Estimates, from a fitted model

Columns: ML-estimated E_g [electron-volts]; ML-estimated shear modulus [gigapascals]; ML-estimated Debye temperature [kelvins]; ML-estimated bulk modulus [GPa]
cubic mercury cadmium telluride Hg0.96Cd0.04Te (F-43m), 0.15 14 140 42.9
CrRb4SbO6, 2.23 24 270 51
As0.23Ga0.77In0.6P0.4, 0.78 30 240 57
MnGa1.96Sb0.04Se4, 2.50 21 230 42.7
Al2GeTe3, 1.34 15 190 26.1
scandium aluminum thallium telluride Sc0.9Al0.1TlTe2, 0.64 20 170 33.2
Ga3Cs3Si7Se20, 2.72 12 180 22.2
RbCuZrSe2.1S0.9, 1.09 23 210 40.0
Os0.8Ge0.2Sb2, 0.18 63 280 118
indium gallium arsenide In0.62Ga0.38As, 0.66 34 270 64
Ca3P0.25As0.75Cl3, 3.05 25 330 37.9
P2Ge3Se4S16, 2.40 9 190 13.3
Te0.15Se0.85O2, 3.72 16 240 34.5
zinc calcium oxide Zn0.97Ca0.03O, 3.28 41 420 137
Ag2.07Zn1.06Ge0.688Sn0.172Si0.1Se4, 1.64 17 200 51
copper europium sulfide CuEu2S3, 1.62 32 260 68
rhombohedral TlBi0.19Sb0.81Te2 (R-3m), 0.21 19 160 35.0
ZnGa2Bi2Se7, 1.34 19 200 35.7
Cu0.12Zn0.88Cr2Se4, 1.23 32 270 75
sodium titanium fluoride NaTi2F7, 5.14 29 420 58
RuSi0.77Ge0.23, 0.23 100 460 203
SrAsSe, 1.29 24 230 41.0
Ca2B4Pb2O10, 4.19 34 360 68
Eu6TeSe3O8, 1.49 41 280 96
PbBiO2Br0.22N0.78, 2.08 22 180 47.2
HgCa3H4SIN3, 2.65 18 240 38.2
GeS0.52Se0.48 (Pnma), 1.37 21 240 38.9
Ni0.97Ge0.03CO3, 4.24 72 620 135
strontium cobalt fluoride Sr3Co2F12, 3.27 27 340 58
PrTeCl, 1.70 29 230 60
MnGeSe0.9S2.1, 2.22 20 230 35.9
Sn0.1Ge0.9Se, 1.08 17 210 33.6